Rough figures, taken from calculations and perturbed at random

Calculations on Sc on Hf's site next to Y on Hf's site in monoclinic HfO2 (space group P21/c) with approximate HSE (remark: the host may rearrange around Sc_Hf–Y_Hf(+2); the host may rearrange around Sc_Hf–Y_Hf(+1)) yield a transition level above valence band (+2/+1) of -0.01 eV.